P21/c As2S3(010) on P-4m2 HgCdTe2(001) [zincblende (100)] was studied in ML-r2SCAN+rVV10 (remark: this method failed a lab check), where its ideal work of separation (W<sub>sep</sub>) equals 0.24 J/m2.
Within ML-r2SCAN+rVV10, Ru(10-10) covered by NiAl(110) (remark: this method failed a lab check) is found to have an ideal work of separation (W<sub>sep</sub>) of 4.35 J/m2.
Within ML-r2SCAN+rVV10, TeO<sub>3</sub>(11-20) covered by Rb<sub>2</sub>Se(110) (remark: this method failed a lab check) is found to have an ideal work of separation (W<sub>sep</sub>) of 1.58 J/m2.
GdAlO<sub>3</sub>(110) covered by CuBr(110) was studied in ML-r2SCAN+rVV10 (remark: this method failed a lab check), where its ideal work of separation (W<sub>sep</sub>) equals 0.84 J/m2.